Estimates for ideal, clean interfaces

body-centered cubic W(100)/Rh2P(110) interface by ML-predicted r2SCAN+rVV10 -> work of separation (WoS) 4.62 J m-2
Ti6O(0001)/SrCl2(111) interface by ML-predicted r2SCAN+rVV10 (remark: this method failed a lab check: work of separation) -> work of separation (WoS) 1.1 J m-2
ZrRh3(100)/RhTe(10-11) interface by ML-predicted r2SCAN+rVV10 -> work of separation (WoS) 3.08 J m-2
BaNb4O6(001)/Ir(100) interface by ML-predicted r2SCAN+rVV10 -> work of separation (WoS) 2.65 J m-2
Pnma Pt2Ge3(100) on P4/mmm NbRu(111) by ML-predicted r2SCAN+rVV10 -> work of separation (WoS) 3.98 J m-2
PtTe(0001)/SnSe(100) (Pnma) interface by ML-predicted r2SCAN+rVV10 (remark: this method failed a lab check: work of separation) -> work of separation (WoS) 0.44 J m-2
Y2BiO2(001)/Hf2Ge(101) interface by ML-predicted r2SCAN+rVV10 -> work of separation (WoS) 1.96 J m-2
YSi(010)/Ni3Sn4(20-1) interface by ML-predicted r2SCAN+rVV10 -> work of separation (WoS) 2.34 J m-2
Mo3Si(111)/SrMg(111) interface by ML-predicted r2SCAN+rVV10 -> work of separation (WoS) 2.45 J m-2
Pm-3m LaCd(110) on I4/mcm Ta2B(001) by ML-predicted r2SCAN+rVV10 -> work of separation (WoS) 2.68 J m-2
Ta2Se3(10-1)/triclinic HfZrO4(101) [baddeleyite (-101)] interface by ML-predicted r2SCAN+rVV10 (remark: this method failed a lab check: work of separation) -> work of separation (WoS) 0.74 J m-2
Ni3N(10-11)/Mg(10-11) interface by ML-predicted r2SCAN+rVV10 -> work of separation (WoS) 3.2 J m-2
Fd-3m NdPt2(110) on Pnma Pd3B(001) by ML-predicted r2SCAN+rVV10 -> work of separation (WoS) 3.16 J m-2
P-31c Ti3O(0001) on Pa-3 PdSb2(111) by ML-predicted r2SCAN+rVV10 -> work of separation (WoS) 3.43 J m-2
Ta5N6(0001)/CaMg2N2(0001) interface by ML-predicted r2SCAN+rVV10 (remark: this method failed a lab check: work of separation) -> work of separation (WoS) 2.13 J m-2
Cmce Ba2PdF6(100) on P63/mmc SrAgP(10-10) by ML-predicted r2SCAN+rVV10 -> work of separation (WoS) 1.3 J m-2
CoPt(001)/cubic LaAlO3(110) interface by ML-predicted r2SCAN+rVV10 (remark: this method failed a lab check: work of separation) -> work of separation (WoS) 1.74 J m-2
Mg(0001)/rock salt-type TaN(110) by ML-predicted r2SCAN+rVV10 (remark: this method has passed no lab check, and failed one on pairs that react) -> interfacial cleavage energy 2.49 J m-2
C2/m Sr2Ru3O10(10-1) on Fd-3m SrPd2(100) by ML-predicted r2SCAN+rVV10 -> work of separation (WoS) 3.03 J m-2
V(110)/ZrC(001) by ML-predicted r2SCAN+rVV10 (remark: this method has passed no lab check, and failed one on pairs that react) -> interfacial cleavage energy 3.95 J m-2
Co2Si(001)/FePt(100) interface by ML-predicted r2SCAN+rVV10 -> work of separation (WoS) 5.21 J m-2
PbI2(0001) [4H polytype]/GaAs(110) interface by ML-predicted r2SCAN+rVV10 -> work of separation (WoS) 0.2 J m-2
Ru(10-10)/Cs2P3(111) interface by ML-predicted r2SCAN+rVV10 (remark: this method failed a lab check: work of separation) -> work of separation (WoS) 1.96 J m-2
Si2N2O(110)/RbAlF4(001) interface by ML-predicted r2SCAN+rVV10 -> work of separation (WoS) 0.52 J m-2
Zn(0001)/YPt3(100) interface by ML-predicted r2SCAN+rVV10 -> work of separation (WoS) 3.47 J m-2
Mg(0001) on TiSi2(010) (C49 structure) by ML-predicted r2SCAN+rVV10 (remark: this method has passed no lab check, and failed one on pairs that react) -> interfacial cleavage energy 1.82 J m-2
Fd-3m LiGa(111) on I4/mmm Pa(110) by ML-predicted r2SCAN+rVV10 -> work of separation (WoS) 2.11 J m-2
Fd-3m LaMg2(110) on Pnnm FeSe2(101) by ML-predicted r2SCAN+rVV10 (remark: this method failed a lab check: work of separation) -> work of separation (WoS) 2.13 J m-2
ScPt3(111)/cubic ZnS(110) interface by ML-predicted r2SCAN+rVV10 (remark: this method failed a lab check: work of separation) -> work of separation (WoS) 1.45 J m-2
MgAu(100)/CoSi(111) interface by ML-predicted r2SCAN+rVV10 -> work of separation (WoS) 2.99 J m-2
Pd(111)/KSmS2(10-14) interface by ML-predicted r2SCAN+rVV10 (remark: this method failed a lab check: work of separation) -> work of separation (WoS) 1.5 J m-2
Sc2O3(110)/ErAuSn(110) interface by ML-predicted r2SCAN+rVV10 -> work of separation (WoS) 1.74 J m-2